Learned estimates of DFT results for materials that may not exist (not calculations):

[ML-r2SCAN with HSE06 band edges] VPd2 deposited on diamond(110) (remark: this method failed a lab check): electron barrier height = 4.16 eV
[ML-r2SCAN+rVV10] Th4TlBi3 (P2/c), (011) surface: work function Φ = 3.64 eV
[ML-DFT (r2SCAN)] La2Cu2Re3Ge5 (R3m): average linear thermal expansion coefficient at 300 K = 9.2 ×10⁻⁶ K⁻¹
[ML-hybrid DFT (HSE06)] amorphous Ge15Ga36Se49 (remark: a learned potential made the glass): estimated band gap excluding tail states = 2.25 eV